Machine-learning estimates for possibly hypothetical materials:

Crystal; Space group; Functional; Predicted band gap [eV]
OsCu₂O₅; P1̄; ML-r2SCAN; 0.05
CsCuCrF6; Imma; ML-r2SCAN+U; 1.55